Estimated by a model fitted to DFT

P4/nmm LaOBr(001) on P63/mmc MoSe2(0001) / ML-r2SCAN+rVV10 / work per unit area to separate the interface into two free surfaces 0.22 J/m²
orthorhombic Ru2Si(001)/cubic Si(100) stack / ML-r2SCAN+rVV10 (remark: this method failed a lab check: work of separation) / work per unit area to separate the interface into two free surfaces 4.44 J/m²